Task: estimate the ML-r2SCAN with HSE06 band edges result for V3Rh on AlGaN2(000-1) (remark: this method failed a lab check).
Answer: n-type Schottky barrier 1.87 eV

Q: What does ML-r2SCAN with HSE06 band edges give for a TiGa3/gallium nitride (000-1) stack (remark: this method failed a lab check)?
A: The n-type Schottky barrier is 0.46 eV.